Estimated by a model fitted to DFT

With ML-predicted HSE06, we obtain for the Cr_i-F_i complex in polar orthorhombic HfO2 a complex binding energy for total charge -3 of 0.18 eV. Calculations on Bi_C bound to a nearest-neighbour C vacancy with charge -2 in 3C-SiC with estimated r2SCAN yield a migration energy of 4.91 eV. With ML-HSE06, we obtain for one N atom in place of a host Si atom paired with the Si_i defect at nearest-neighbour distance in Si-I a binding energy evaluated at mid-gap of 3.46 eV. With ML-estimated HSE06, we obtain for Te on Ge's site next to interstitial Cu in diamond-cubic Ge (remark: shallow levels aren't counted) a +3/+1 level, VBM-referenced of 0.46 eV. Calculations on Cd substituting for B next to a Cr atom at an interstitial site in h-BN with ML-estimated HSE06 yield an energy lowering upon pairing, Cd_B(-1) + Cr_i(0) → Cd_B–Cr_i(-1) of 1.1 eV. Calculations on migration of interstitial Ge in CaF2 (Fm-3m) (fluorite-type, charge +4) with estimated r2SCAN yield a hopping barrier for long-range diffusion of 2.5 eV. Calculations on substitutional Ta on the Zr site in the first coordination shell of an extra Fe atom between lattice sites in monoclinic ZrO2 (P21/c) with ML-HSE06 yield a binding energy of the +1 complex of 0.17 eV. With ML-r2SCAN, we obtain for Ti migration by the vacancy mechanism in BAs (F-43m) (zinc-blende, on B's site, paired with a vacancy of B, charge -2) a hopping barrier for long-range diffusion of 3.63 eV. Calculations on P on O's site next to Se on O's site in bixbyite Y2O3 with estimated HSE06 (remark: shallow levels aren't counted) yield a ε(+5/+3) measured down from the conduction band edge of 3.9 eV. Calculations on a single Sn atom replacing C with substitutional Si on the C site as its nearest neighbour in diamond with surrogate HSE06 yield a pair binding energy for a Fermi level at the valence band's top of -1.79 eV. With surrogate r2SCAN, we obtain for Ru interstitial, q = +1 in MoS2 (P63/mmc) (bulk 2H) a migration barrier of 1.1 eV. Calculations on the Lu_Al-N_O pair in alpha-Al2O3 with ML-HSE06 yield a binding energy (positive if they attract) (Lu_Al(0) + N_O(-1) → Lu_Al–N_O(-1)) of -0.2 eV. With estimated HSE06, we obtain for a complex of B on the Ga site and an extra, interstitial Cr atom in wurtzite GaN (P63mc) a neutral binding energy of 1.29 eV. With surrogate HSE06, we obtain for the Mg-on-Ga substitution next to a single Ag atom replacing Ga in zinc-blende GaP (F-43m) a binding energy (positive if they attract) (Fermi level at the conduction band's bottom) of -0.64 eV. Calculations on the Li_Ge-Ti_Ge pair in hexagonal GeO2 with ML-HSE06 (remark: shallow levels aren't counted) yield a ε(0/-1) − E_V of 1.88 eV. Calculations on Ge on Be moving with a neighbouring V_Be in the 0 charge state in BeO (wurtzite) with estimated r2SCAN yield a diffusion barrier of 2.38 eV. Calculations on fluorine substituting for nitrogen next to a beryllium atom at an interstitial site in orthorhombic Si2N2O with ML-predicted HSE06 yield a binding energy (positive if they attract) (F_N(+2) + Be_i(+2) → F_N–Be_i(+4)) of -2.29 eV. With estimated r2SCAN, we obtain for interstitial W atoms carrying total charge +4 in HfSiO4 (I41/amd) (zircon-type) an activation energy for migration of 1.07 eV. With surrogate HSE06, we obtain for the Cl_As-Y_Ga pair in zinc-blende GaAs (F-43m) a defect-pair binding energy for Cl_As(0) + Y_Ga(0) → Cl_As–Y_Ga(0) of 0.62 eV. With ML-predicted HSE06, we obtain for the Ga_Cd-Co_i complex in zinc-blende CdTe (remark: shallow levels aren't counted) an energy of the +2/0 transition above the valence band top of 1.48 eV. Calculations on the first-neighbour pair formed by interstitial O and Mo occupying one Ga site in β-Ga2O3 (C2/m) with estimated HSE06 (remark: shallow levels aren't counted) yield a ε(+3/+2) referenced to the valence band edge of 1.15 eV. Calculations on the B_Ge-Be_Ge complex in SiGe, ordered as zinc blende (the real alloy is random) with ML-predicted HSE06 yield a binding energy for all-neutral constituents of -0.7 eV. With ML-predicted HSE06, we obtain for an empty O lattice site with C at a site normally held by O as its nearest neighbour in alpha-SnO a pair binding energy (C_O(+4) + v_O(0) → C_O–v_O(+4)) of 1.01 eV. With ML-HSE06, we obtain for the C_O-P_In pair in bixbyite In2O3 a reaction energy gain for C_O(+4) + P_In(+1) → C_O–P_In(+5) of 1.09 eV. Calculations on the nearest-neighbour pair of Be on the Ce sublattice and a single La atom replacing Ce in fluorite CeO2 with surrogate HSE06 yield a binding energy (positive if they attract) (Be_Ce(+1) + La_Ce(-1) → Be_Ce–La_Ce(0)) of 0.95 eV. With ML-HSE06, we obtain for one Te atom in place of a host O atom paired with one C atom in place of a host Si atom at nearest-neighbour distance in α-quartz SiO2 a defect-pair binding energy for C_Si(-2) + Te_O(0) → C_Si–Te_O(-2) of 2.9 eV. With estimated r2SCAN, we obtain for Sb substituting Mg and migrating via a Mg vacancy with charge -1 in MgO (rock-salt) a migration barrier of 2.75 eV. Calculations on a beryllium interstitial next to a Li_i interstitial in InGaZnO4 (P2/m) (an ordered alloy) with surrogate HSE06 (remark: shallow levels aren't counted) yield a +3/+1 ionization level above the VBM of 2.96 eV. With ML-HSE06, we obtain for Zr on the Cu site beside B replacing a Cu atom in cuprite Cu2O a neutral-state association energy of 0.09 eV. With ML-predicted HSE06, we obtain for Sn atom at an interstitial site with charge +4 in ZnS (F-43m) (zinc-blende) a migration barrier of 1.85 eV. With ML-estimated HSE06, we obtain for Br on O's site next to interstitial Cl in A-type La2O3 a neutral complex dissociation energy of 2.71 eV. With ML-estimated r2SCAN, we obtain for F substituting O and migrating via a O vacancy, q = +1 in bixbyite Sc2O3 a diffusion barrier of 2.16 eV.